Estimated by a model fitted to DFT

Compound & Method & Remark & Work of interfacial separation [J/m2] \\
\hline
Pd (111)/OsAl$_{2}$ (001) & surrogate r2SCAN+rVV10 & this method failed a lab check: work of separation & 4.58 \\
Cr$_{2}$AlC (10$\bar{1}$0)/ε-GaSe (0001) & surrogate r2SCAN+rVV10 & this method failed a lab check: work of separation & 0.48 \\
Nb$_{2}$B$_{3}$ (010)/MgAl$_{2}$Se$_{4}$ (0001) & surrogate r2SCAN+rVV10 & this method failed a lab check: work of separation & 1.13 \\
ZrRh$_{3}$ (110)/CaGeN$_{2}$ (001) & surrogate r2SCAN+rVV10 & this method failed a lab check: work of separation & 2.97 \\
WSi$_{2}$ (001)/TaB$_{2}$ (10$\bar{1}$2) & surrogate r2SCAN+rVV10 & - & 4.1 \\
P63/mmc Tl(0001) on Fd-3m ScNi2(100) & surrogate r2SCAN+rVV10 & - & 2.08 \\
TaAs (001)/Nb$_{3}$Se$_{4}$ (11$\bar{2}$0) & surrogate r2SCAN+rVV10 & - & 1.73 \\
LuMg (110)/CaNb$_{2}$O$_{6}$ (010) & surrogate r2SCAN+rVV10 & this method failed a lab check: work of separation & 2.2 \\
R-3m KErS2(0001) on P21/m Zn3Mo2O9(001) & surrogate r2SCAN+rVV10 & - & 0.59 \\
ScSb (100)/NbAs$_{2}$ (20$\bar{1}$) & surrogate r2SCAN+rVV10 & - & 1.23 \\
AlF$_{3}$ (0001)/BaGeO$_{3}$ (001) & surrogate r2SCAN+rVV10 & - & 0.49 \\
V$_{3}$Si (110)/CdUO$_{4}$ (010) & surrogate r2SCAN+rVV10 & this method failed a lab check: work of separation & 3.35 \\